These calculated values have been blurred a little, so none is exact

formula & symmetry & case & theory & result \\
\hline
Al2O3 & C2/m & Ga migration by the interstitial mechanism, θ-phase, charge +3 & approximate r2SCAN & migration barrier (along [0 1 0]) 0.83 eV \\
zincblende GaAs & F$\bar{4}$3m, cubic & interstitial Br (Br$_{i}$) diffusion, q = -1 & approximate r2SCAN & migration barrier (in all three dimensions) 1.1 eV \\